Estimates for ideal, clean interfaces

crystal; functional; remark; work of separation [J/m²]
I4_1md NbAs(001) deposited on P-3m1 La2O3(01-11); ML-predicted r²SCAN+rVV10; this method failed a lab check: work of separation; 1.71
P6_3/mmc Ru(10-11) deposited on I4/mmm NbGa3(101); ML-predicted r²SCAN+rVV10; -; 4.52
P-4m2 CdZnTe2(100) [zincblende (110)] deposited on Pm-3m TlCl(110); ML-predicted r²SCAN+rVV10; -; 0.29
Fm-3m Co2MnGa(110) on Fm-3m Au(110); ML-predicted r²SCAN+rVV10; -; 3.12
SrMoO4(001) covered by Ni(001); ML-predicted r²SCAN+rVV10; this method failed a lab check: a work of adhesion's change between two substrates; 1.15
Im-3m Ta(110) deposited on Pnma LaAsTe(001); ML-predicted r²SCAN+rVV10; this method failed a lab check: work of separation; 1.83
I-42m Cu2ZnGeS4(110) deposited on Fm-3m Cs2GeF6(110); ML-predicted r²SCAN+rVV10; -; 0.21
P6/mmm YGa2(0001) deposited on I-42d CuBSe2(110); ML-predicted r²SCAN+rVV10; this method failed a lab check: work of separation; 1.89
P6/mmm ScB2(10-11) deposited on Cmcm TiSi2(021); ML-predicted r²SCAN+rVV10; -; 2.8
P6/mmm NbB2(11-20) on P6/mmm AlB2(10-11); ML-predicted r²SCAN+rVV10; -; 2.78
Pm-3m VIr3(111) deposited on Pnma YFeO3(110); ML-predicted r²SCAN+rVV10; this method failed a lab check: work of separation; 2.45
Pm-3m TbMg(111) deposited on P-4m2 InGaSb2(001) [zincblende (100)]; ML-predicted r²SCAN+rVV10; this method failed a lab check: work of separation; 2.4
Cmcm FeAl6(001) deposited on Pnma Ni2Ge(100); ML-predicted r²SCAN+rVV10; -; 2.72
Im-3m Fe(110) deposited on I4/mcm Hf2Ge(112); ML-predicted r²SCAN+rVV10; -; 3.8
P4_2/mnm TaO2(101) deposited on R-3m PtCoO2(0001); ML-predicted r²SCAN+rVV10; -; 4.96
P6_3/mcm Zr5Al3C(10-10) deposited on P4/nmm SrTiN2(001); ML-predicted r²SCAN+rVV10; this method failed a lab check: work of separation; 1.36
I4/mmm NbPd3(001) on Cmcm ZrGe2(010); ML-predicted r²SCAN+rVV10; -; 4.73
Pnma TiB(001) deposited on Fm-3m YH2(110); ML-predicted r²SCAN+rVV10; -; 2.07
P6_3/mmc Ti2AlC(0001) deposited on Cmcm VB(001); ML-predicted r²SCAN+rVV10; -; 4.92
P21/m Ir4Si5(001) on Fm-3m Co(110); ML-predicted r²SCAN+rVV10; -; 4.54
R-3m NaInS2(10-14) deposited on F-43m ZnS(100); ML-predicted r²SCAN+rVV10; -; 0.72
P4/nmm ZrS(001) deposited on I4_1/amd Sn(110); ML-predicted r²SCAN+rVV10; -; 0.8
Pm-3m SmRh(110) deposited on Cmc2_1 Zn2PN3(100); ML-predicted r²SCAN+rVV10; this method failed a lab check: work of separation; 2.08
R-3m HgIn(11-20) on F-43m BP(100); ML-predicted r²SCAN+rVV10; this method failed a lab check: work of separation; 1.72